Rough figures, taken from calculations and perturbed at random.

For monolayer WSe2 on NbC(100), approximate r²SCAN+rVV10 gives the rigid work of separation as about 0.25 J m-2.
For the In-for-Si substitution at plane 3, site 2 (4-fold coordinated by Si) in a-Ti0.50Si0.50-on-Si contact sample 26, the E_seg relative to the bulk at the approximate r²SCAN (VASP, relaxed) level of theory is about -1.50 eV.
The approximate r²SCAN with HSE06 band edges prediction for the n-type SBH of the InAlP2(001)–ZrVSi interface (remark: this method failed its lab check) is 0.64 eV.
Within the approximate HSE06 + spin-orbit coupling approximation, the conduction band offset ΔEc (positive if lower in In0.625Ga0.375P0.1875Sb0.8125) for the In0.625Ga0.375P0.1875Sb0.8125/Al0.75In0.25Sb heterojunction, coherently strained to (001)-oriented GaSb takes the value 0.58 eV.
This section concerns Y solute in W at 800 K, whose segregation energy at the most favourable site in approximate DFT (r2SCAN) is about -2.00 eV.
